Predictions of a model fitted to DFT for possibly hypothetical materials.

Crystal; Space group; Theory; Modulus of elasticity in shear [GPa]
CaCu4Zn; P-1; ML-r2SCAN; 34.1
TiAu2Rh4; R-3m; ML-r2SCAN; 70
Cs2NaNi3RhPt6; R-3m; ML-r2SCAN+rVV10; 29.8
Y2SeS; R-3m; ML-r2SCAN+rVV10; 46.6